Neither calculated nor measured, every value below is a machine-learned model's estimate of what the named method would find. Some random noise has been added.

The table lists the estimated r2SCAN+rVV10 interfacial work of separation for Ag(111) bonded to MgAl2O4(001) (spinel structure) with 1.06 ML of O in between (remark: this method failed a lab check: a work of adhesion's change between two substrates) as 0.55 J/m².
Checked the estimated r2SCAN film-substrate work of separation (including relaxation, with the impurity remaining on the surface where it is more stable) for an interface holding 4.2e14 atoms/cm² of Al between Au(001) and β-YF3-type YF3(111) (remark: not checked against measurements) and got 0.68 J/m2.
With estimated r2SCAN, the relaxed work of adhesion for In(101)/Al-ended 211 MAX-type V2AlC(0001) with 4.6 F atoms per square nanometre between film and substrate (remark: not checked against measurements) is 0.8 J/m².
Within the estimated r2SCAN approximation, the impurity-modified work of separation for a layer of Ag(111) on a substrate of MnP-type NiGe(111) with F at 8.6 atoms per nm² sandwiched between them (remark: not checked against measurements) takes the value 0.8 J/m².
Entry for the Cu(111)/N-ended tungsten carbide-type TaN(10-12) interface with Ti at a coverage of 0.10 ML (remark: this method has passed no lab check, and failed one on pairs that react): estimated r2SCAN+rVV10 work of separation = 2.2 J/m2.
Going by estimated r2SCAN, the relaxed interfacial work of separation for the Pd(111)/tugarinovite-type MoO2(-101) boundary decorated with C at 0.69 monolayer coverage (remark: not checked against measurements) should be 0.9 J/m².
